Predictions of a model fitted to DFT for known or invented materials (not first-principles results).

A substitutional Sn impurity at the In site (Sn(In)) in BiIn2GaS6 (P21/m) (under the most favorable growth conditions for the defect) was studied in ML-r2SCAN+rVV10 with HSE06 band edges (remark: further charges may be stable), where its formation energy ΔEf with the Fermi level at the center of the bandgap equals 0.05 eV.
Within an ML model of the study of a defect (r2SCAN+rVV10, against HSE06's band edges), an interstitial Cu atom (Cu(i)) in CaMg2Sb2 (P-3m1) (remark: further charges may be stable) is found to have a defect formation energy at mid-gap under the most favorable growth conditions of 1.18 eV.
Within ML-r2SCAN+rVV10 with HSE06 band edges, an interstitial H atom (H(i)) in PbTe (lead telluride) (Fm-3m) (under the most favorable growth conditions for the defect) (remark: further charges may be stable) is found to have a formation energy ΔEf with the Fermi level at the center of the bandgap of 1.83 eV.
Within ML-r2SCAN+rVV10 with HSE06 band edges, a substitutional F impurity at the S site (F(S)) in GeS (germanium monosulfide) (P213) (under the most favorable growth conditions for the defect) (remark: further charges may be stable) is found to have a formation energy ΔEf with the Fermi level at the center of the bandgap of 1.21 eV.